body-centered cubic W(100)/tetragonal TaO2(110) junction by ML-r2SCAN+rVV10 (remark: this method failed a lab check) → work of separation 3.22 J m-2
monoclinic BeInGaCN4 [Pc, no. 7], (0 1 0)-oriented surface by ML-DFT-r2SCAN → γ_surf 1.11 J m-2